Surrogate-model predictions

Q: What does estimated r2SCAN+rVV10 give for Pm-3n V3Ge(110) on I4/mcm Zr2Ni(110)?
A: The work of separation is 4.02 J/m².